# Output of a DFT surrogate for real and hypothetical materials (not simulated directly)

Compound  Space group  Case  Theory  Remark  Result
monoclinic SrSiO3(11-1)/tetragonal SeO2(100) interface  -  -  ML-r²SCAN+rVV10  this method failed a lab check  work of interfacial separation 0.60 J/m^2
In5PdMg  P4/mmm  -  ML-r²SCAN  -  compression modulus 57 GPa
amorphous aluminum silicon oxynitride (Si/(Al+Si) = 0.4, N/(N+O) = 0.33)  -  -  ML-HSE06  a learned potential made the glass  estimated energy gap including band tails 4.30 eV
K2U3O8(TeO3)2  P-1  temperature: 300  ML-r²SCAN  -  average lattice thermal conductivity κ_L at 300 K without isotope scattering (Boltzmann transport equation, r2SCAN) 1.06 W/m·K
rhombohedral Ba3P2O8(0001)/monoclinic Ga4GeO8(20-1) interface  -  -  ML-r²SCAN+rVV10  this method failed a lab check  work of interfacial separation 0.23 J/m^2
Gd2NiMnO6  P21/c  (100) surface  ML-r²SCAN+U  -  ionisation energy 5.75 eV
CuTi2SbO6  P-3  -  ML-r²SCAN+rVV10  -  hole eff. mass 5.4 mₑ
RbC4N5  P21/c  nitrogen monovacancy  ML-HSE06  further charges may be stable  donor level (+1/0) above E_v 2.05 eV
Mg4KSbTe3  P-3m1  tellurium monovacancy  ML-r²SCAN with HSE06 band edges  further charges may be stable  acceptor level (0/−1) above E_v 1.90 eV
InAs0.0625P0.9375/In0.1875Al0.8125As0.6875Sb0.3125 on InP(110)  -  -  ML-HSE06 with spin–orbit coupling  this method failed a lab check  VBO (InAs0.0625P0.9375 relative to In0.1875Al0.8125As0.6875Sb0.3125) -0.37 eV
CuLaSrN2  Cmce  -  ML-r²SCAN  -  formation energy per atom -0.91 eV atom⁻¹
ZnSb5As6  Pm  -  ML-PBEsol  -  compression modulus 42.1 GPa
C6H4Br2O2  P21/c  -  ML-r²SCAN+rVV10  -  CBM effective mass 3.8 mₑ
Cr2CaO4 spinel  -  -  ML-PBEsol+U  -  ε(0) 10.6
IrMgSr2O6  I4/m  -  ML-r²SCAN  -  hole eff. mass 2.41 mₑ
MoSr gate electrode on a-HfO2  -  -  ML-r²SCAN  a learned potential made the glass  unrelaxed work of separation 2.50 J/m^2
HfS2  P63/mmc  tantalum-for-hafnium substitution, defect formation energy minimized over growth conditions  ML-r²SCAN+rVV10 with HSE06 band edges  further charges may be stable  defect formation energy with E_F halfway between the VBM and CBM 0.28 eV
cubic Ti3AlN(110)/rhombohedral ZnGeO3(0001) interface  -  -  ML-r²SCAN+rVV10  this method failed a lab check  work of interfacial separation 3.14 J/m^2
largely disordered Al3Re on amorphous Al2O3 with 2 O/nm² between them  -  -  ML-r²SCAN  a learned potential made the glass  unrelaxed work of separation 2.56 J/m^2
amorphous Si58Al33Y9 oxynitride with 45% N  -  -  ML-r²SCAN  a learned potential made the glass  zero-frequency dielectric constant 8.8
Pd2Ca3Sr2  C2/m  -  ML-r²SCAN  -  compression modulus 25.9 GPa
PdNi10TiHf3  R-3m  -  ML-r²SCAN  -  compression modulus 201 GPa
Sr2ON2  I41/amd  oxygen monovacancy  ML-r²SCAN with HSE06 band edges  further charges may be stable  donor level (+1/0) above E_v 1.56 eV
amorphous S0.45Ge0.28Si0.13Se0.1Ga0.04  -  -  ML-HSE06  a learned potential made the glass  estimated band gap excluding tail states 2.42 eV